Crystal	Symmetry	Method	Result
hexagonal PMoN2	P-6m2	ML-r2SCAN, from the Fermi surface	mean plasma frequency 4.56 eV
orthorhombic Sc2Ti10Cr3Ni5	Pmm2	ML-r2SCAN meta-GGA	plasma frequency 1.85 eV